Estimates for ideal, clean interfaces

{"formula": "TaS2(0001) covered by Ta2C(01-11)", "xc": "estimated r2SCAN+rVV10", "ideal work of separation (W_sep) [J/m^2]": 2.2}
{"formula": "Zr2Si(101) covered by ZrRu(100)", "xc": "estimated r2SCAN+rVV10", "ideal work of separation (W_sep) [J/m^2]": 4.7}
{"formula": "Na(110) on top of B-type pentoxide-structured Ta2O5(110)", "xc": "estimated r2SCAN+rVV10", "remark": "this method failed a lab check: a work of adhesion's change between two substrates", "separation work [J/m^2]": 1.3}
{"formula": "hexagonal CdSe(10-10) covered by PdAs2(111)", "xc": "estimated r2SCAN+rVV10", "remark": "this method failed a lab check: work of separation", "ideal work of separation (W_sep) [J/m^2]": 0.9}
{"formula": "AlN(0001)A covered by Cu3Sn(001)", "xc": "estimated r2SCAN+rVV10", "remark": "this method failed a lab check: work of separation", "ideal work of separation (W_sep) [J/m^2]": 2.1}
{"formula": "ZnO(10-10) covered by HfRu(100)", "xc": "estimated r2SCAN+rVV10", "remark": "this method failed a lab check: work of separation", "ideal work of separation (W_sep) [J/m^2]": 2.9}
{"formula": "P4/mmm TaRu(110) on P42/mnm MoO2(100)", "xc": "estimated r2SCAN+rVV10", "ideal work of separation (W_sep) [J/m^2]": 3.4}
{"formula": "Si(111) covered by Pt(100)", "xc": "estimated r2SCAN+rVV10", "remark": "this method failed a lab check: work of separation", "ideal work of separation (W_sep) [J/m^2]": 4.4}
{"formula": "Ba2In2O5(100) covered by fcc Co(111)", "xc": "estimated r2SCAN+rVV10", "remark": "this method failed a lab check: work of separation", "ideal work of separation (W_sep) [J/m^2]": 2.2}
{"formula": "BaAgP(10-10) covered by LaSe(100)", "xc": "estimated r2SCAN+rVV10", "remark": "this method failed a lab check: work of separation", "ideal work of separation (W_sep) [J/m^2]": 0.9}
{"formula": "CuAl2(110) covered by Ag(111)", "xc": "estimated r2SCAN+rVV10", "ideal work of separation (W_sep) [J/m^2]": 2.3}
{"formula": "MgAl2O4(110) covered by Cr(110)", "xc": "estimated r2SCAN+rVV10", "remark": "this method failed a lab check: work of separation", "ideal work of separation (W_sep) [J/m^2]": 1.8}
{"formula": "LiF(100) covered by Ti2N(111)", "xc": "estimated r2SCAN+rVV10", "remark": "this method failed a lab check: work of separation", "ideal work of separation (W_sep) [J/m^2]": 0.8}
{"formula": "cubic GeTe(110) covered by InTe(100)", "xc": "estimated r2SCAN+rVV10", "remark": "this method failed a lab check: work of separation", "ideal work of separation (W_sep) [J/m^2]": 0.5}
{"formula": "SrMg2Sb2(10-11) covered by TeO2(101)", "xc": "estimated r2SCAN+rVV10", "ideal work of separation (W_sep) [J/m^2]": 0.9}
{"formula": "Fd-3m YIr2(110) on Fm-3m LaMg3(110)", "xc": "estimated r2SCAN+rVV10", "ideal work of separation (W_sep) [J/m^2]": 3.5}